A fitted model's guesses (not simulated directly).

crystal	space group	theory	total infrared intensity [km/mol]
tetragonal silver cadmium aluminum sulfide AgCd₂AlS₄	No. 121	ML-r²SCAN+rVV10 and r²SCAN	2494